Approximate values from a learned model for materials that may not exist.

When Ca on 3C-SiC(110) is calculated with ML-r2SCAN with HSE06 band edges (remark: this method failed a lab check), the n-type SBH is 0.77 eV.

When the Si (110)/ZrCu5 interface is calculated with ML-r2SCAN with HSE06 band edges (remark: this method failed a lab check), the n-type SBH is 0.37 eV.

When P6/mmm TaB2(10-12) on Cmc21 SrBi2Ta2O9(100) is calculated with ML-r2SCAN+rVV10 (remark: this method failed a lab check), the work per unit area to separate the interface into two free surfaces is 3.05 J m-2.

We ran ML-r²SCAN on MoN on InAlAs2(110) and found that its interface energy per unit area is -2.47 J m-2.

When hexagonal Hf (0001) on a cubic MgAl2O4 (111) substrate is calculated with ML-r2SCAN+rVV10 (remark: this method failed a lab check), the work per unit area to separate the interface into two free surfaces is 3.01 J m-2.

When the tetragonal Ca2AgGaTe4 (102) surface (I-42m, #121) is calculated with ML-r2SCAN+rVV10, the specific surface energy is 0.40 J m-2.

When monoclinic LaYTiCrO8 (P21/c, #14) is calculated with ML-r2SCAN+U, the compression modulus is 105 GPa.

We ran ML-PBE0 on La2Pt2O7 (Fd-3m) (remark: without LO-TO splitting) and found that its maximum zone-center phonon frequency (no LO-TO splitting) is 645 cm^-1.

When tetragonal Ge2IrS6 (P-421m, #113) is calculated with ML-r²SCAN, the formation enthalpy is -0.33 eV per atom.

When AlP/Al0.5Ga0.5As0.25P0.75, coherently strained to (001)-oriented In0.375Al0.625As is calculated with ML-HSE06+SOC (remark: this method failed a lab check), the conduction band step from AlP to Al0.5Ga0.5As0.25P0.75 is 0.23 eV.

We ran ML-r2SCAN+U on the monoclinic Cu2NiB2O6 (10-1) surface (P21/c, #14) (from the bulk band edges) and found that its ionization potential (IP) is 6.11 eV.

We ran ML-r²SCAN on tetragonal CrNi2Ir (P4/nmm, #129) and found that its modulus of elasticity in shear is 115 GPa.

We ran ML-r2SCAN+U and HSE06 on cubic Mn2Sc2S7 (Fd-3m, #227) and found that its high-frequency dielectric constant is 12.6.

When a-Si0.81B0.12Al0.07O0.62N0.857 is calculated with ML-r2SCAN with HSE06's shift (remark: a learned potential made the glass; this method failed a lab check), the predicted Tauc bandgap Eg is 4.95 eV.

When the orthorhombic Hf4FeNi3 (010) surface (Cmcm, #63) is calculated with ML-r²SCAN, the electron work function is 3.84 eV.

When C10H15Cl2VO (P-1) is calculated with ML-r2SCAN+rVV10, the formation enthalpy is -0.31 eV per atom.